crystal & symmetry & theory & isotropic average of the lattice thermal conductivity tensor at 300 K without isotopic disorder (phonon Boltzmann equation, r2SCAN meta-GGA) [W/m·K] \\
\hline
Co6TeO12 & C2/m & ML-r²SCAN & 30.9 \\